{"formula": "Ti3AlTe8Ru", "sg": "P3m1", "xc": "ML-r2SCAN+rVV10", "ΔH_f [eV atom⁻¹]": -0.6}